Estimates, from a fitted model

Columns: ML-estimated refractive index; ML-estimated hardness [HV]; ML-estimated atomic volume Ω [Å³]; ML-estimated formation energy [eV/atom]; ML-estimated bulk modulus [GPa]
KMnTlNiF10 = 1.57 239 14.08 -2.3 33.8
Al₃GdAs₂H₆O₁₄ = 1.70 605 9.46 -2.2 90
Co(HSO4)2 = 1.60 377 10.93 -1.4 43.0
Hg₆PbTe₁₀ = 3.70 78 32.3 -0.15 33.2
Tl₂I₆Se = 3.16 57 38.1 -0.26 16.9
SBr₄ = 2.32 48.0 32.7 -0.13 8.6
AgMg₄Li₃F₁₂ = 1.40 345 10.73 -3.4 79
N₂H₁₂CuI₄O₂ = 1.85 113 14.69 -0.56 14.6
K2Sn0.92Er0.08I5.91 = 2.16 57 42.0 -1.0 11.1
ZrMg₂Si₂O₈ = 1.74 1027 11.23 -3.3 133
LaAsH8 = 2.18 207 11.23 -0.18 27.2
C₇IF₄ = 1.75 197 15.02 -0.45 9.8
LiRhF4 = 1.71 380 11.07 -2.3 63
Ru₂Na₃Yb₂O₁₉Cl₃ = 1.84 305 13.92 -1.2 39.5
MoSm₂Cr₂S₈ = 3.53 448 18.96 -1.4 93
SiCSeO₃ = 1.61 414 19.06 -1.7 14.3
Tb4S10Se3F6 = 2.28 248 20.8 -2.0 36.7
CdFCl = 1.76 81 17.98 -1.9 49.2
NSn = 3.00 760 15.37 0.06 91
Ba₀.₇Sr₀.₃Tc₀.₅Zr₀.₅O₃ = 2.31 1066 13.76 -3.0 152
CaH₄W₀.₀₂S₀.₉₈O₆ = 1.53 140 10.32 -1.7 40.7
NaCdCl3(H2O)2 = 1.60 76 15.36 -1.3 20.7
CoV₂Cl₁₂ = 2.19 141 24.5 -1.1 13.2
Ca₃Ga₂O₁₂H₁₂ = 1.62 263 9.05 -1.8 52